Machine-learning estimates, not calculations

The La_Hf–Naᵢ center in polar orthorhombic hafnium(IV) oxide in Pca2₁, #29 was studied in ML-estimated HSE06 (remark: shallow levels aren't counted), where its (0/-2) CTL above the VBM equals 5.64 eV.
The N_Si–Fᵢ center in 3C-carborundum was studied in ML-HSE06 (remark: shallow levels aren't counted), where its (+2/0) CTL above the VBM equals 0.47 eV.
Within surrogate HSE06, the B_Mg–Naᵢ center in rock-salt magnesium monoxide (remark: shallow levels aren't counted) is found to have a (-1/-2) CTL above the VBM of 6.53 eV.
The S_Si–Liᵢ center in diamond cubic elemental silicon in Fd3̄m, #227 was studied in ML-predicted HSE06 (remark: shallow levels aren't counted), where its (+2/+1) CTL above the VBM equals 0.06 eV.
The Si_W–V_W center in 2H-tungsten(IV) selenide was studied in ML-estimated HSE06 (remark: shallow levels aren't counted), where its (0/-1) CTL above the VBM equals 0.35 eV.
Within ML-estimated HSE06, As on O's site next to a vacancy of Si in alpha-quartz SiO2 in P3221 (remark: shallow levels aren't counted) is found to have a (+2/+1) CTL above the VBM of 1.72 eV.
Within ML-estimated HSE06, the S_O–Zr_In center in bixbyite diindium trioxide in Ia3̄, #206 (remark: shallow levels aren't counted) is found to have a (+7/+5) CTL above the VBM of 0.53 eV.
Within surrogate HSE06, the B_Si–Fᵢ center in disilicon dinitride oxide in Cmc2₁, #36 (remark: shallow levels aren't counted) is found to have a (-1/-2) CTL above the VBM of 2.72 eV.